Machine-learning estimates, not calculations

Within ML-r²SCAN+rVV10, Au (111) on a cubic perovskite-type SrVO₃ (110) substrate (remark: this method has passed no lab check, and failed one on pairs that react) is found to have a W_sep of 0.8 J m⁻².
trigonal BiPO₄ (101̄0) covered by monoclinic Pt₆Si₅ (001) was studied in ML-r²SCAN+rVV10 (remark: this method failed a lab check: work of separation), where its W_sep equals 1.4 J m⁻².
Pbcn Mo2C(101) on R-3m TlErS2(0001) was studied in ML-r²SCAN+rVV10 (remark: this method failed a lab check: work of separation), where its W_sep equals 1.4 J m⁻².
orthorhombic CaTi₂O₄ (010) covered by cubic Fe (110) was studied in ML-r²SCAN+rVV10, where its W_sep equals 2.9 J m⁻².